# ML estimates for possibly hypothetical materials (not simulated directly)

| Compound | Method | Remark | Work of separation (WoS) [J/m2] |
|---|---|---|---|
| orthorhombic Ta5B6 (010)/rhombohedral strontium cyanamide (01-12) stack | ML-r2SCAN+rVV10 | this method failed a lab check | 1.24 |